Machine-learning estimates, not calculations

{"compound": "MoC(10-10) (P-6m2) on top of KrF2(101) (I4/mmm)", "method": "ML-estimated r²SCAN+rVV10", "remark": "this method failed a lab check: work of separation", "work of separation W_sep [J m-2]": 2.26}
{"compound": "AgAlS2(101) (I-42d) on top of Ge(100) (Fd-3m)", "method": "ML-estimated r²SCAN+rVV10", "work of separation W_sep [J m-2]": 0.89}
{"compound": "YScO3(001) (Pnma) on top of CaNb2O6(100) (Pbcn)", "method": "ML-estimated r²SCAN+rVV10", "work of separation W_sep [J m-2]": 1.03}
{"compound": "Ti(0001)/Re-terminated ReB2(0001) (rhenium diboride structure) stack", "method": "ML-estimated r²SCAN+rVV10", "remark": "this method has passed no lab check, and failed one on pairs that react", "work of separation W_sep [J m-2]": 5.62}